# Approximate values from a learned model for real and hypothetical materials

With ML-r2SCAN, we obtain for a neutral missing Mn atom in Mn2Pt6Si (Fm-3m) (manganese-rich environment) a defect formation energy of 2.35 eV. With ML-r2SCAN+rVV10 with HSE06 band edges, we obtain for Pbca PdSe2(001) on Fd-3m La2Hf2O7(110) a valence offset (film less substrate) of 1.70 eV. With ML-r2SCAN, we obtain for Pb3Sn on top of a-HfSiO4 (remark: a learned potential made the glass) a unrelaxed work of separation of 0.17 J/m². Calculations on Al(111) on Li3PO4(110) (lithiophosphate structure) with ML-r2SCAN+rVV10 (remark: this method failed a lab check) yield a work of separation of 0.38 J/m². Calculations on PdS(001) on top of Si2N2O(010), coincidence cell 4 with ML-r2SCAN+rVV10 with HSE06 band edges yield a valence offset (film less substrate) of 0.89 eV. Calculations on non-crystalline Si–Ta–Sc–O–N (20.7 at.% Si, 11.6 at.% Ta, 2.8 at.% Sc, 45.4 at.% O and 19.5 at.% N) with ML-HSE06 (remark: a learned potential made the glass) yield an estimated gap with tail states of 3.54 eV. With ML-r2SCAN, we obtain for the Au/InAs(110) interface an interface energy of 0.51 J/m². With ML-r2SCAN, we obtain for a RaCe2MnS5(114) slab (I4/mcm) (from the bulk band edges) an ionization energy of 4.05 eV. Calculations on AlF3(11−20) with an Au(001) overlayer with ML-r2SCAN+rVV10 with HSE06 band edges yield an electron barrier of 1.99 eV. Calculations on ScSrSb (I4/mmm) with ML-r2SCAN yield a shear modulus of 30.2 GPa. With ML-r2SCAN, we obtain for ScPd on AlGaAs2(110) an interface energy of 0.10 J/m². With ML-HSE06, we obtain for a La2ThSnS6(01-13) slab (P-3m1) (from the bulk band edges) an ionization energy of 5.27 eV.